All results below come from a machine-learned surrogate that estimates what the named method would give; none is a calculation or measurement. Some random noise has been added.

According to surrogate r2SCAN+rVV10, the work of separation (relaxed separated slabs minus the joined interface, per unit area, with the impurity on its preferred side) for the Cr(110)/LiTaO3(10-10) (lithium niobate type) interface with hydrogen at 12.1 atoms per nm² (remark: this method failed a lab check: a work of adhesion's change between two substrates) equals 0.9 J/m².
The surrogate HSE06 hybrid DFT binding energy (positive if they attract) (between neutral defects) for the tantalum–aluminum complex (Ta_i–Al_Ti) in anatase titanium dioxide is about 3.68 eV.
For reference, the surrogate r2SCAN meta-GGA dopant segregation energy (positive if the dopant prefers the semiconductor interior to every interface site) for tin on a host lattice site placed at the TiPt8-on-Si(110) interface (remark: an idealized interface) is -0.1 eV.
The pairing energy (neutral pair from neutral constituents, positive means attraction) obtained with surrogate HSE06 hybrid DFT for substitutional Li complexed with O at an interstitial site (Li_Ge–Oᵢ) in germanium is 1.6 eV.
